Neural-network predictions for known or invented materials (not first-principles results).

1. Nd2Pb2O7 [Fd-3m]: ML-DFT (r2SCAN) total (electronic + ionic) dielectric constant 19.6